Within ML-r²SCAN+rVV10, the (S_Te + Te_S) defect complex in ordered SiTe₀.₅S₁.₅ (space group #8) (charge: 0) is found to have an energy to exchange two nearby atoms of -0.09 eV.
The (Sm_Y + Y_Sm) defect complex in O₃SmY (space group #62) (charge: 0) was studied in ML-r2SCAN meta-GGA, where its energy to exchange two nearby atoms equals 0.51 eV.